Surrogate-model predictions for known or invented materials (not simulated directly).

We ran ML-r2SCAN+rVV10 on Rb3SbSe3 in P213 and found that its vibrational free energy (600 K) is -259 meV/atom. When ScSbS3 in C2/m is calculated with ML-r2SCAN+rVV10 shifted to the HSE06 gap, the efficiency of an ideal solar cell 0.5 μm thick by direct absorption is 17.0 %. When AlSn2NbO8 in P-1 is calculated with ML-r2SCAN+U, the electron mass (along c) is 0.87 m_e. We ran ML-r2SCAN + spin-orbit coupling on AgGaIBr3 in P1, no. 1 and found that its conduction spin splitting is 0.3 meV.